Pn-3m Cu2O(110) on P-3m1 CaMg2As2(10-11)
functional: ML-r²SCAN+rVV10
remark: this method failed a lab check
work of separation: 1.67 J/m²